Estimates for ideal, clean interfaces

Q: What does estimated r²SCAN+rVV10 give for HoRh(110) on top of K2Te(110) (remark: this method failed a lab check: work of separation)?
A: The interface separation energy is 0.81 J m⁻².

Q: What does estimated r²SCAN+rVV10 give for Pm-3m YMg(100) on Fm-3m Ir(100)?
A: The interface separation energy is 4.9 J m⁻².

Q: What does estimated r²SCAN+rVV10 give for TiRe(100) on top of Ta(110)?
A: The interface separation energy is 5.76 J m⁻².

Q: What does estimated r²SCAN+rVV10 give for MoGe2(001) on top of Co2MnSi(110)?
A: The interface separation energy is 3.38 J m⁻².

Task: estimate the estimated r²SCAN+rVV10 result for PdAs2(110) on top of VH2(110).
Answer: interface separation energy 2.05 J m⁻²

Task: estimate the estimated r²SCAN+rVV10 result for Pd7Se4(100) on top of Ge2ON2(110) (remark: this method failed a lab check: work of separation).
Answer: interface separation energy 1.63 J m⁻²

Q: What does estimated r²SCAN+rVV10 give for the tetragonal zirconia-type ZrO2(101)–AgMg(110) interface (remark: this method failed a lab check: a work of adhesion's change between two substrates)?
A: The work of interfacial separation per unit area is 0.96 J m⁻².

Q: What does estimated r²SCAN+rVV10 give for Ti2InN(10-10) on top of SnO2(110) (remark: this method failed a lab check: work of separation)?
A: The interface separation energy is 2.08 J m⁻².

Task: estimate the estimated r²SCAN+rVV10 result for Pnma GeSe(100) on P-3m1 Nd2O3(01-11).
Answer: interface separation energy 0.65 J m⁻²

Q: What does estimated r²SCAN+rVV10 give for TaSi2(10-11) on top of PtTe2(0001)?
A: The interface separation energy is 1.26 J m⁻².

Q: What does estimated r²SCAN+rVV10 give for AlGa3N4(010) [wurtzite (11-20)] on top of AlInN2(010) [wurtzite (10-10)]?
A: The interface separation energy is 1.99 J m⁻².

Q: What does estimated r²SCAN+rVV10 give for BaAgSb(11-20) on top of KO(111)?
A: The interface separation energy is 0.62 J m⁻².

Task: estimate the estimated r²SCAN+rVV10 result for Ru5Si3(010) on top of NaF(100) (remark: this method failed a lab check: work of separation).
Answer: interface separation energy 0.5 J m⁻²

Task: estimate the estimated r²SCAN+rVV10 result for Cu2HgSiTe4(001) on top of SiC(100) [F-43m].
Answer: interface separation energy 2.41 J m⁻²

Task: estimate the estimated r²SCAN+rVV10 result for I4/mmm TiGa3(112) on Fm-3m Ca(100).
Answer: interface separation energy 1.7 J m⁻²

Task: estimate the estimated r²SCAN+rVV10 result for R-3m Sb(0001) on P63mc CdSe(11-20) (remark: this method failed a lab check: work of separation).
Answer: interface separation energy 0.27 J m⁻²

Q: What does estimated r²SCAN+rVV10 give for BaSnO3(100) on top of Ba2BiSbO6(10-14)?
A: The interface separation energy is 1.46 J m⁻².

Q: What does estimated r²SCAN+rVV10 give for Mo2N(100) on top of ScGe2(021)?
A: The interface separation energy is 2.67 J m⁻².

Q: What does estimated r²SCAN+rVV10 give for Ba2OTe(001) on top of SnF4(001)?
A: The interface separation energy is 0.33 J m⁻².

Q: What does estimated r²SCAN+rVV10 give for SrGa4(103) on top of MgGeAs2(110) (remark: this method failed a lab check: work of separation)?
A: The interface separation energy is 1 J m⁻².

Q: What does estimated r²SCAN+rVV10 give for the anatase-type TiO2(101)–La(001) interface (remark: this method failed a lab check: a work of adhesion's change between two substrates)?
A: The work of interfacial separation per unit area is 2.08 J m⁻².

Task: estimate the estimated r²SCAN+rVV10 result for the YVO4(100)–Ir(111) interface (remark: this method failed a lab check: a work of adhesion's change between two substrates).
Answer: work of interfacial separation per unit area 0.99 J m⁻²

Q: What does estimated r²SCAN+rVV10 give for MoP2(021) on top of cubic TaN(100)?
A: The interface separation energy is 2.41 J m⁻².

Q: What does estimated r²SCAN+rVV10 give for hexagonal Co(0001) on top of RuB2(001)?
A: The interface separation energy is 2.98 J m⁻².

Q: What does estimated r²SCAN+rVV10 give for VP(10-10) on top of Cu2ZnGeTe4(100) (remark: this method failed a lab check: work of separation)?
A: The interface separation energy is 1.23 J m⁻².

Q: What does estimated r²SCAN+rVV10 give for Hf5Te4(110) on top of Ra(110)?
A: The interface separation energy is 0.83 J m⁻².

Task: estimate the estimated r²SCAN+rVV10 result for Pt(111) on top of Y2Ti2O7(110) (remark: this method failed a lab check: work of separation).
Answer: interface separation energy 1.02 J m⁻²

Task: estimate the estimated r²SCAN+rVV10 result for ThRh3(111) on top of K2SO4(100) (remark: this method failed a lab check: work of separation).
Answer: interface separation energy 0.8 J m⁻²

Task: estimate the estimated r²SCAN+rVV10 result for Pm-3m CsCl(100) on R-3m LiRhO2(10-14).
Answer: interface separation energy 0.64 J m⁻²

Task: estimate the estimated r²SCAN+rVV10 result for Mo2C(010) on top of CaMgC2O6(10-14) (remark: this method failed a lab check: work of separation).
Answer: interface separation energy 1.21 J m⁻²

Task: estimate the estimated r²SCAN+rVV10 result for α-W(100) on top of Ru7B3(11-20).
Answer: interface separation energy 6.15 J m⁻²

Q: What does estimated r²SCAN+rVV10 give for I4/mmm In(101) on R-3m RbErO2(10-14) (remark: this method failed a lab check: work of separation)?
A: The interface separation energy is 0.67 J m⁻².